# Estimates from a network trained on simulations for real and hypothetical materials

ML-r2SCAN with HSE06 band edges run on Ag4MnSb2S6 [P21/c], F on Mn's site, in the growth that favours it most (remark: further charges may be stable) finished: formation energy with Fermi level at valence band top (charge +1) = 0.40 eV
ML-r2SCAN with HSE06 band edges run on barium bismuth oxide Ba2Bi2O5 [P21/c], Sn substitutional on Bi, growth conditions giving the lowest defect formation energy (remark: further charges may be stable) finished: formation energy with Fermi level at valence band top (charge +1) = -0.34 eV
ML-r2SCAN with HSE06 band edges run on ordered Ga0.5Al0.5P [P-4m2], Si substitutional on Ga, growth conditions giving the lowest defect formation energy (remark: further charges may be stable) finished: formation energy with Fermi level at valence band top (charge +1) = -1.10 eV
ML-r2SCAN+rVV10 with HSE06 band edges run on ordered Mg0.2Cd0.8S [I-4], Li substitutional on Mg, growth conditions giving the lowest defect formation energy (remark: further charges may be stable) finished: formation energy with Fermi level at valence band top (charge +1) = 0.99 eV
ML-r2SCAN with HSE06 band edges run on AgCaO4P [P21/c], interstitial H atom, growth conditions giving the lowest defect formation energy (remark: further charges may be stable) finished: formation energy with Fermi level at valence band top (charge +1) = -0.50 eV
ML-r2SCAN with HSE06 band edges run on calcium cadmium oxide CaCdO2 [Pna21], Ni substitutional on Cd, growth conditions giving the lowest defect formation energy (remark: further charges may be stable) finished: formation energy with Fermi level at valence band top (charge +1) = -0.74 eV
ML-r2SCAN with HSE06 band edges run on GeO6Se2 [P21/c], interstitial Au atom, growth conditions giving the lowest defect formation energy (remark: further charges may be stable) finished: formation energy with Fermi level at valence band top (charge +1) = 0.05 eV
ML-r2SCAN with HSE06 band edges run on AsBaFZn [P4/nmm], Co substitutional on Zn, growth conditions giving the lowest defect formation energy (remark: further charges may be stable) finished: formation energy with Fermi level at valence band top (charge +1) = 0.30 eV
ML-r2SCAN with HSE06 band edges run on CaGeO5Si [C2/c], F substitutional on O, growth conditions giving the lowest defect formation energy (remark: further charges may be stable) finished: formation energy with Fermi level at valence band top (charge +1) = -2.34 eV
ML-r2SCAN with HSE06 band edges run on cadmium zinc sulfide CdZn2S3 [Cc], Li substitutional on Cd, growth conditions giving the lowest defect formation energy (remark: further charges may be stable) finished: formation energy with Fermi level at valence band top (charge +1) = 1.23 eV
ML-r2SCAN+rVV10 with HSE06 band edges run on GaPSiSr2 [P21/m], C substitutional on P, growth conditions giving the lowest defect formation energy (remark: further charges may be stable) finished: formation energy with Fermi level at valence band top (charge +1) = 2.29 eV
ML-r2SCAN with HSE06 band edges run on barium silver telluride BaAg2Te2 [P-3m1], Se substitutional on Te, growth conditions giving the lowest defect formation energy (remark: further charges may be stable) finished: formation energy with Fermi level at valence band top (charge +1) = 0.86 eV
ML-r2SCAN with HSE06 band edges run on F6LiSb [R-3], O substitutional on F, growth conditions giving the lowest defect formation energy (remark: further charges may be stable) finished: formation energy with Fermi level at valence band top (charge +1) = -0.07 eV
ML-r2SCAN+rVV10 with HSE06 band edges run on barium bismuth oxide BaBi2O4 [C2/m], Cl substitutional on O, growth conditions giving the lowest defect formation energy (remark: further charges may be stable) finished: formation energy with Fermi level at valence band top (charge +1) = -0.89 eV
ML-r2SCAN with HSE06 band edges run on ordered BeS0.5Se0.5 [I-42d], Se-site vacancy, growth conditions giving the lowest defect formation energy (remark: further charges may be stable) finished: formation energy with Fermi level at valence band top (charge +1) = 1.20 eV
ML-r2SCAN+rVV10 with HSE06 band edges run on barium yttrium gallium telluride Ba2YGaTe5 [Cmc21], Sm substitutional on Ba, growth conditions giving the lowest defect formation energy (remark: further charges may be stable) finished: formation energy with Fermi level at valence band top (charge +1) = -0.45 eV
ML-r2SCAN with HSE06 band edges run on calcium tin sulfide Ca3Sn2S7 [Pbam], Ca-site vacancy, growth conditions giving the lowest defect formation energy (remark: further charges may be stable) finished: formation energy with Fermi level at valence band top (charge +1) = 1.35 eV
ML-r2SCAN with HSE06 band edges run on LiB13C2 [Imma], Te on C's site, in the growth that favours it most (remark: further charges may be stable) finished: formation energy with Fermi level at valence band top (charge +1) = 3.80 eV
ML-r2SCAN with HSE06 band edges run on AlMgPTe [R3m], Ti substitutional on Mg, growth conditions giving the lowest defect formation energy (remark: further charges may be stable) finished: formation energy with Fermi level at valence band top (charge +1) = 0.52 eV
ML-r2SCAN+rVV10 with HSE06 band edges run on As2OSe2 [C2/m], antisite Se on the As sublattice, growth conditions giving the lowest defect formation energy (remark: further charges may be stable) finished: formation energy with Fermi level at valence band top (charge +1) = 0.35 eV
ML-r2SCAN with HSE06 band edges run on B3O10Sr4Y [P-1], interstitial H atom, growth conditions giving the lowest defect formation energy (remark: further charges may be stable) finished: formation energy with Fermi level at valence band top (charge +1) = -1.74 eV
ML-r2SCAN with HSE06 band edges run on Ga7Ta3O18 [P1], Ti on Ta's site, in the growth that favours it most (remark: further charges may be stable) finished: formation energy with Fermi level at valence band top (charge +1) = 0.79 eV
ML-r2SCAN with HSE06 band edges run on LiInSe2 [I-42d], interstitial Se, in the growth that favours it most (remark: further charges may be stable) finished: formation energy with Fermi level at valence band top (charge +1) = 0.91 eV
ML-r2SCAN with HSE06 band edges run on In3O4P [P63], interstitial Ir atom, growth conditions giving the lowest defect formation energy (remark: further charges may be stable) finished: formation energy with Fermi level at valence band top (charge +1) = 2.88 eV
ML-r2SCAN with HSE06 band edges run on gallium aluminum nitride GaAl2N3 [Cm], interstitial H atom, growth conditions giving the lowest defect formation energy (remark: further charges may be stable) finished: formation energy with Fermi level at valence band top (charge +1) = -0.25 eV
ML-r2SCAN+rVV10 with HSE06 band edges run on La3S6Sb [Cmc21], Mn substitutional on La, growth conditions giving the lowest defect formation energy (remark: further charges may be stable) finished: formation energy with Fermi level at valence band top (charge +1) = 0.83 eV
ML-r2SCAN+rVV10 with HSE06 band edges run on CdInSeP [P21/c], F on Se's site, in the growth that favours it most (remark: further charges may be stable) finished: formation energy with Fermi level at valence band top (charge +1) = 0.18 eV
ML-r2SCAN+rVV10 with HSE06 band edges run on AsO2 [Pnma], interstitial H atom, growth conditions giving the lowest defect formation energy (remark: further charges may be stable) finished: formation energy with Fermi level at valence band top (charge +1) = -1.62 eV
ML-r2SCAN with HSE06 band edges run on Ba3CaSi2 [Ibam], Rb on Si's site, in the growth that favours it most (remark: further charges may be stable) finished: formation energy with Fermi level at valence band top (charge +1) = 1.15 eV
ML-r2SCAN with HSE06 band edges run on Ba2Ac2U2TaN9 [C2/c], Ac on U's site, in the growth that favours it most (remark: further charges may be stable) finished: formation energy with Fermi level at valence band top (charge +1) = 3.30 eV
ML-r2SCAN with HSE06 band edges run on lithium zinc nitride LiZnN [P21/c], C substitutional on N, growth conditions giving the lowest defect formation energy (remark: further charges may be stable) finished: formation energy with Fermi level at valence band top (charge +1) = 2.67 eV
ML-r2SCAN with HSE06 band edges run on AsB7O12 [P-1], B-site vacancy, growth conditions giving the lowest defect formation energy (remark: further charges may be stable) finished: formation energy with Fermi level at valence band top (charge +1) = 3.53 eV